# Approximate values from a learned model for known or invented materials

Compound  Space group  System  Method  EA [eV]
Ra3Pt2H2O5  Immm  (011) surface, from the bulk band edges  ML-HSE  1.43
tetragonal Cu2InBP4  I-4, No. 82  (102) face, from the bulk band edges  ML-HSE  3.99
orthorhombic strontium iron niobium oxide (SrFe2Nb2O9)  Cmc21, No. 36  (100) face, from the bulk band edges  ML-r²SCAN  4.99
MgInGaTe3S  P1  (001) surface, from the bulk band edges  ML-HSE  3.81
orthorhombic MgCdPN3  Pna21, No. 33  (110) face, from the bulk band edges  ML-r²SCAN  2.25
ZnSnAs2  I-42d  (101) surface, from the bulk band edges  ML-r2SCAN+rVV10  4.40
triclinic bismuth copper tungsten fluoride (BiCuW2F8)  P-1, No. 2  (100) face, from the bulk band edges  ML-HSE  2.99
K2Zn3S4  Ibam  (001) surface, from the bulk band edges  ML-r²SCAN  0.14